formula, space group, system, theory, remark, result
Sc2AgZn3, Pmm2, (001) surface, ML-r2SCAN, -, E_vac − E_F 3.59 eV
bilayer GaGeSe, -, -, ML-r2SCAN+rVV10, this method failed a lab check, work of separation 0.251 J/m²
platinum thallium arsenide (Pt₅TlAs), P4/mmm, (102) slab, ML-RPBE, -, DFT-RPBE adsorption energy E_ads of H -0.56 eV
Zr-K-Sn compound ZrKSn, Pnma, (210) slab, ML-r2SCAN, -, E_vac − E_F 2.91 eV
Ba-Sr-Ga compound BaSr₂Ga, I4/mmm, -, ML-r2SCAN, -, plasma frequency 2.43 eV
"MnW in contact with a-HfSiO₄, with 7 interfacial O atoms per nm²", -, -, ML-r2SCAN, a learned potential made the glass; this method failed a lab check, effective work function 4.95 eV
Sr-Ir-Y compound SrIr₂Y₅, Immm, (010) slab, ML-RPBE, -, *CH₃ adsorption energy ΔE from RPBE 0.20 eV
"film of BaHfN₂ (001) (P4/nmm) on K₂Se (110) (Fm3̄m), coincidence cell 2", -, -, ML-r2SCAN+rVV10 with HSE06 band edges, -, E_v(BaHfN₂) - E_v(K₂Se) 1.41 eV
cesium gold tin sulfide (CsAuSnS₃), C2/m, "V_Cs center, growth conditions most conducive to defect formation", ML-r2SCAN+rVV10 with HSE06 band edges, further charges may be stable, energy of defect formation with the Fermi level at the gap centre 0.78 eV
CaCrO₂Cl, C2/m, -, ML-r2SCAN+U and HSE06, -, high-frequency dielectric constant 3.57
GaP0.3125Sb0.6875/InP0.3125Sb0.6875 on InP(001), -, -, ML-HSE06 with spin–orbit coupling, this method failed a lab check, E_v(GaP₀.₃₁₂₅Sb₀.₆₈₇₅) - E_v(InP₀.₃₁₂₅Sb₀.₆₈₇₅) -0.36 eV
sodium magnesium oxide (Na₂MgO₂), P2₁/c, "oxygen vacancy migration, ion charge: -2, path: the easiest", ML-HSE06 on a learned potential's paths, -, E_m 1.05 eV
a-SiO₂/a-HfO₂ interface with Cu–Lu oxide interlayer (cation ratio 75:25), -, -, ML-r2SCAN, a learned potential made the glass; this method failed a lab check; the HfO2 is largely crystalline, ΔV_T -0.481 V
cobalt barium oxide (CoBa₂O₃), R3̄m, "(101̄4) slab, from the bulk band edges", ML-HSE06, -, E_vac − E_VBM 3.76 eV
CsPbBr₃ (110) (Pm3̄m) on MnF₂ (100) (P4₂/mnm), -, -, ML-r2SCAN+rVV10, this method failed a lab check, work of separation 0.43 J/m²
In0.8125Ga0.1875As/In0.1875Al0.8125As on In0.25Al0.75As(001), -, -, ML-HSE06 with spin–orbit coupling, this method failed a lab check, E_v(In₀.₈₁₂₅Ga₀.₁₈₇₅As) - E_v(In₀.₁₈₇₅Al₀.₈₁₂₅As) 0.60 eV
Bi (0001) deposited on Hf-terminated orthorhombic perovskite-type SrHfO₃ (101), -, -, ML-r2SCAN+rVV10 with HSE06 band edges, -, electron barrier height 3.20 eV
"a-SiO₂/a-HfO₂ (oxide layer: 50% V + 50% Sc, 10.9×10¹⁴ cations/cm²)", -, -, ML-r2SCAN, a learned potential made the glass; this method failed a lab check; the HfO2 is largely crystalline, ΔV_T -0.156 V
RbBa₄B₁₀O₁₈ClF₂, P2₁/c, -, ML-r2SCAN, -, electronic contribution to the dielectric constant from r2SCAN 2.70
crystalline Tc in contact with a-ZrO₂, -, -, ML-r2SCAN, a learned potential made the glass, unrelaxed work of adhesion 2.41 J/m²
ZnTiTaN3, C2/m, -, ML-r2SCAN, -, bulk elastic modulus 249 GPa
"amorphous SiTaMgON (24 at.% Si, 6.9 at.% Ta, 5.5 at.% Mg, 48.9 at.% O and 14.6 at.% N)", -, -, an ML model of a learned potential, -, dens. 3.71 g/cm^3
Cr₃Ge contact to 6H-SiC (0001), -, -, ML-r2SCAN with HSE06 band edges, this method failed a lab check, electron barrier height 0.88 eV
Na₃SrGd₂AsSb₂, Amm2, -, ML-r2SCAN+rVV10, -, average electron effective mass 0.78 m_0